Values estimated by a neural network for known or invented materials (not simulated directly):

Formula; Space group; Theory; Remark; Result
Rh(111) on Ca-ended CaSnO3(010) (orthorhombic perovskite structure); -; ML-r²SCAN+rVV10 with HSE06 band edges; -; electron barrier 0.89 eV
Ca2BaS3; Immm; ML-DFT (r2SCAN); without LO-TO splitting; highest zone-center phonon 271 cm-1